formula & symmetry & theory & net magnetization [μ_B/atom] \\
\hline
Rh3CoPd12 & P4/mmm & ML-DFT-r2SCAN & 0.653 \\
Cs7YAl3In3O14 & #12 & ML-DFT-r2SCAN & 0.000 \\